Estimates from a network trained on simulations for known or invented materials (not simulated directly):

When amorphous Si76Mg18Sr6 oxide is calculated with ML-r2SCAN (remark: a learned potential made the glass), the formation energy is -2.94 eV/atom. When amorphous As-Se-Ge (41 at.% Se and 8 at.% Ge, balance As) is calculated with ML-r2SCAN+D3 (remark: a learned potential made the glass), the formation energy is 0.00 eV/atom. When amorphous Ti54S46 oxynitride with 8% N is calculated with ML-r2SCAN (remark: a learned potential made the glass), the formation energy is -2.36 eV/atom. We ran ML-r2SCAN+D3 on amorphous S-Si-Ge (29 at.% Si and 24 at.% Ge, balance S) (remark: a learned potential made the glass) and found that its formation energy is -0.29 eV/atom.